Estimated by a model fitted to DFT

Calculations on a PdGa(100)/TiIr3(100) stack with estimated r²SCAN+rVV10 yield a work of separation W_sep of 3.69 J m-2.

Calculations on P4/mmm CoPt(001) on P-3m1 CaZn2As2(10-11) with estimated r²SCAN+rVV10 (remark: this method failed a lab check: work of separation) yield a work of separation W_sep of 2.28 J m-2.

Calculations on Pm-3n Nb3Ge(100) on P63mc Ru7B3(10-10) with estimated r²SCAN+rVV10 yield a work of separation W_sep of 5.29 J m-2.

Calculations on a Sr(0001)/PdGe(101) stack with estimated r²SCAN+rVV10 yield a work of separation W_sep of 2.21 J m-2.

Calculations on a WSi2(001)/PtAl(100) stack with estimated r²SCAN+rVV10 yield a work of separation W_sep of 2.9 J m-2.

Calculations on a Cs2S(100)/RbSmO2(10-14) stack with estimated r²SCAN+rVV10 yield a work of separation W_sep of 0.24 J m-2.

Calculations on a BaMgF4(010)/SrCuAs(10-10) stack with estimated r²SCAN+rVV10 yield a work of separation W_sep of 0.43 J m-2.

With estimated r²SCAN+rVV10, we obtain for a PbI2(0001)/AlAs(111)A stack a work of separation W_sep of 0.26 J m-2.

With estimated r²SCAN+rVV10, we obtain for a Pd13Te3(100)/VN(100) stack a work of separation W_sep of 1.97 J m-2.

With estimated r²SCAN+rVV10, we obtain for an Y2C3(110)/RbBr(100) stack (remark: this method failed a lab check: work of separation) a work of separation W_sep of 0.57 J m-2.

Calculations on Pm-3m ErMg(100) on Fm-3m Co(100) with estimated r²SCAN+rVV10 yield a work of separation W_sep of 3.23 J m-2.

With estimated r²SCAN+rVV10, we obtain for a ZnF2(110)/Ba2ZnN2(101) stack a work of separation W_sep of 0.7 J m-2.

Calculations on Pnma Ir3Si4(100) on Cmcm ZrSi2(001) with estimated r²SCAN+rVV10 yield a work of separation W_sep of 2.78 J m-2.

Calculations on Pcca BiGaO3(001) on R-3m B6O(01-12) with estimated r²SCAN+rVV10 yield a work of separation W_sep of 2.44 J m-2.

With estimated r²SCAN+rVV10, we obtain for P4/mmm SrNb4O6(001) on Im-3m Li(110) a work of separation W_sep of 1.51 J m-2.

With estimated r²SCAN+rVV10, we obtain for an AuZn(110)/cubic C(110) stack (remark: this method failed a lab check: work of separation) a work of separation W_sep of 2.09 J m-2.

Calculations on Im-3m Ta(110) on Fm-3m CaO(100) with estimated r²SCAN+rVV10 (remark: this method failed a lab check: work of separation) yield a work of separation W_sep of 1.34 J m-2.

Calculations on I41/amd ScPO4(110) on Fdd2 PtF4(100) with estimated r²SCAN+rVV10 yield a work of separation W_sep of 0.78 J m-2.

Calculations on Hf(0001) on TaC(110) (rock salt structure) with estimated r²SCAN+rVV10 (remark: this method has passed no lab check, and failed one on pairs that react) yield a work of separation W_sep of 5.19 J m-2.

With estimated r²SCAN+rVV10, we obtain for a hexagonal Si3N4(0001)/BaF2(111) stack a work of separation W_sep of 2.14 J m-2.

Calculations on a NbP(001)/ScNi2(110) stack with estimated r²SCAN+rVV10 yield a work of separation W_sep of 4.73 J m-2.

With estimated r²SCAN+rVV10, we obtain for a Ru(10-10)/MgAu(100) stack a work of separation W_sep of 3.31 J m-2.

Calculations on a MgPd(110)/ScSi(111) stack with estimated r²SCAN+rVV10 yield a work of separation W_sep of 2.31 J m-2.

With estimated r²SCAN+rVV10, we obtain for a Rh(100)/V5Si3(110) stack a work of separation W_sep of 5.75 J m-2.

With estimated r²SCAN+rVV10, we obtain for Fd-3m ZrMo2(100) on Imm2 Cu2GeTe3(101) a work of separation W_sep of 3.29 J m-2.

With estimated r²SCAN+rVV10, we obtain for a RuO2(110)/RbHoSe2(10-14) stack (remark: this method failed a lab check: work of separation) a work of separation W_sep of 1.03 J m-2.

With estimated r²SCAN+rVV10, we obtain for a BeS(111)B/InN(0001)A stack a work of separation W_sep of 3.35 J m-2.

With estimated r²SCAN+rVV10, we obtain for a FePt(001)/TiS3(10-1) stack (remark: this method failed a lab check: work of separation) a work of separation W_sep of 3.39 J m-2.

Calculations on a CuInO2(11-20)/cubic CdS(100) stack with estimated r²SCAN+rVV10 yield a work of separation W_sep of 0.91 J m-2.

With estimated r²SCAN+rVV10, we obtain for R-3m PdCoO2(01-12) on R-3 CaPdF6(10-11) (remark: this method failed a lab check: work of separation) a work of separation W_sep of 1.36 J m-2.

Calculations on Ccce AuSn4(001) on Cmcm CsCuO(110) with estimated r²SCAN+rVV10 (remark: this method failed a lab check: work of separation) yield a work of separation W_sep of 0.41 J m-2.

With estimated r²SCAN+rVV10, we obtain for a Pd3Te2(021)/CrB(021) stack a work of separation W_sep of 3.15 J m-2.